Predictions of a model fitted to DFT for materials that may not exist:

| compound | functional | remark | n-type SBH [eV] |
|---|---|---|---|
| interface between InBi and AlGaSb2(110) | ML-r²SCAN with HSE06 band edges | this method failed a lab check | 0.63 |